Surrogate-model predictions

| Compound | Functional | Remark | W$_{sep}$ [J/m^2] |
|---|---|---|---|
| Fm-3m Rh2P(110) on Pm-3m ErMg(110) | ML-r2SCAN+rVV10 | - | 3.84 |
| Fe$_{3}$Al$_{2}$Si$_{4}$(021) (Cmcm) deposited on Ni(100) (Fm$\bar{3}$m) | ML-r2SCAN+rVV10 | - | 5.2 |
| Fm-3m Rh(110) on Fm-3m SrF2(110) | ML-r2SCAN+rVV10 | this method failed a lab check: work of separation | 0.72 |
| W(110)/N-terminated Ta$_{2}$N($\bar{1}$2$\bar{1}$1) (ε-Fe2N type) interface | ML-r2SCAN+rVV10 | this method has passed no lab check, and failed one on pairs that react | 4.56 |
| Al(100) (Fm$\bar{3}$m) deposited on Cu(110) (Fm$\bar{3}$m) | ML-r2SCAN+rVV10 | - | 3.16 |
| Ti$_{2}$InN(0001) (P6$_{3}$/mmc) deposited on TaB$_{2}$(10$\bar{1}$1) (P6/mmm) | ML-r2SCAN+rVV10 | - | 4.78 |
| Hf(0001) (P6$_{3}$/mmc) deposited on ScTe(10$\bar{1}$0) (P6$_{3}$/mmc) | ML-r2SCAN+rVV10 | - | 1.48 |
| NaScO$_{2}$(0001) (R$\bar{3}$m) deposited on SiGe(110) (F$\bar{4}$3m) | ML-r2SCAN+rVV10 | - | 0.55 |
| Hf$_{3}$AlN(001) (Cmcm) deposited on AcH$_{2}$(110) (Fm$\bar{3}$m) | ML-r2SCAN+rVV10 | - | 1.8 |
| P-3m1 CaI2(0001) on P-3m1 Mg3Nb6O11(0001) | ML-r2SCAN+rVV10 | - | 0.4 |
| Fm-3m Pb(111) on P6/mmm YSi2(10-10) | ML-r2SCAN+rVV10 | - | 1.1 |
| Pd(100) (Fm$\bar{3}$m) deposited on YSi$_{2}$(10$\bar{1}$0) (P6/mmm) | ML-r2SCAN+rVV10 | - | 5.14 |
| Hf(0001) (P6$_{3}$/mmc) deposited on Mo(110) (Im$\bar{3}$m) | ML-r2SCAN+rVV10 | - | 4.8 |
| KLaO$_{2}$(10$\bar{1}$4) (R$\bar{3}$m) deposited on NaScO$_{2}$(0001) (R$\bar{3}$m) | ML-r2SCAN+rVV10 | - | 0.68 |
| HfB$_{2}$(10$\bar{1}$1) (P6/mmm) deposited on Ti(0001) (P6$_{3}$/mmc) | ML-r2SCAN+rVV10 | - | 4.84 |
| MoC(10$\bar{1}$1) (P$\bar{6}$m2) deposited on Zr$_{3}$Al$_{3}$C$_{5}$(0001) (P6$_{3}$/mmc) | ML-r2SCAN+rVV10 | - | 2.6 |
| RbI(100) (Fm$\bar{3}$m) deposited on Li$_{2}$Se(111) (Fm$\bar{3}$m) | ML-r2SCAN+rVV10 | - | 0.24 |
| PdCoO$_{2}$(01$\bar{1}$2) (R$\bar{3}$m) deposited on VTc(110) (Pm$\bar{3}$m) | ML-r2SCAN+rVV10 | - | 3.56 |
| YPt$_{2}$(100) (Fd$\bar{3}$m) deposited on Re(10$\bar{1}$0) (P6$_{3}$/mmc) | ML-r2SCAN+rVV10 | - | 3.58 |
| P42/nmc ZrO2(001) on Pbca HfO2(001) | ML-r2SCAN+rVV10 | - | 2.93 |
| PtSi(011) (Pnma) deposited on Nb$_{3}$Se$_{4}$(11$\bar{2}$0) (P6$_{3}$/m) | ML-r2SCAN+rVV10 | - | 1 |
| LaPd$_{3}$(100) (Pm$\bar{3}$m) deposited on AlSb(110) (F$\bar{4}$3m) | ML-r2SCAN+rVV10 | this method failed a lab check: work of separation | 2.56 |
| Mg$_{2}$NF(001) (I4$_{1}$/amd) deposited on YSF(0001) (P6$_{3}$/mmc) | ML-r2SCAN+rVV10 | - | 1.1 |
| Hf$_{2}$Si(101) (I4/mcm) deposited on HfIr$_{3}$(110) (Pm$\bar{3}$m) | ML-r2SCAN+rVV10 | - | 5.62 |
| Ru(10$\bar{1}$1) (P6$_{3}$/mmc) deposited on CrB$_{4}$(001) (Pnnm) | ML-r2SCAN+rVV10 | - | 5.25 |
| Pm-3m MgAg(100) on P21/c MoO2(010) | ML-r2SCAN+rVV10 | - | 1.98 |
| NiMnSb(111) (F$\bar{4}$3m) deposited on K$_{3}$P(10$\bar{1}$0) (P6$_{3}$/mmc) | ML-r2SCAN+rVV10 | this method failed a lab check: work of separation | 0.87 |
| P4/nmm LaOF(001) on I-4 ZnAl2Te4(100) | ML-r2SCAN+rVV10 | - | 0.66 |
| RhSi(110) (P2$_{1}$3) deposited on Co$_{2}$MnSi(110) (Fm$\bar{3}$m) | ML-r2SCAN+rVV10 | - | 3.51 |
| Pt$_{2}$Si(100) (I4/mmm) deposited on ZrS(001) (P4/nmm) | ML-r2SCAN+rVV10 | - | 1.25 |
| Au(111) (Fm$\bar{3}$m) deposited on BN(110) (F$\bar{4}$3m) | ML-r2SCAN+rVV10 | this method failed a lab check: work of separation | 0.59 |
| Nb$_{3}$B$_{4}$(001) (Immm) deposited on Ru(0001) (P6$_{3}$/mmc) | ML-r2SCAN+rVV10 | - | 4.93 |